Q: What does ML-HSE06 with spin–orbit coupling give for the interface of InxGa1−xAs (x = 0.625) with In0.125Al0.125Ga0.75As, (110) orientation, at the in-plane lattice constant of GaSb?
A: The predicted first layer's gap is 0.215 eV.

Q: What does ML-HSE06 with spin–orbit coupling give for Si/Al0.375Ga0.625As0.1875P0.8125 on AlAs0.25P0.75(001)?
A: The predicted first layer's gap is 1.12 eV.

Q: What does ML-HSE06 with spin–orbit coupling give for the interface of Ge with AlxGa1−xAs (x = 0.625), (001) orientation, at the in-plane lattice constant of Si?
A: The predicted first layer's gap is 0.520 eV.

Task: estimate the ML-HSE06 with spin–orbit coupling result for the interface of MgS with GaAs1−xSbx (x = 0.0625), (001) orientation, at the in-plane lattice constant of In0.25Al0.75P.
Answer: predicted first layer's gap 4.56 eV